Estimates from a network trained on simulations for real and hypothetical materials:

With ML-r²SCAN+rVV10, we obtain for amorphous Si63Sn24Al13 oxide (remark: a learned potential made the glass) a ρ of 3.24 g/cm^3.
Calculations on AlSb/AlAs0.125Sb0.875, pseudomorphic on In0.9625Ga0.0375P(001) with ML-HSE06 with spin–orbit coupling (remark: this method failed a lab check) yield a valence-band offset (AlSb minus AlAs0.125Sb0.875) of 0.11 eV.
With ML-r²SCAN with hybrid band edges, we obtain for the Y0.9Nb0.1O1.6/4H-SiC heterojunction (remark: a learned potential made the glass; this method failed a lab check) an electron injection barrier of -0.11 eV.
With ML-DFT (r2SCAN), we obtain for the (001) face of ScTiAs (P4/nmm) a surface formation energy of 1.14 J m-2.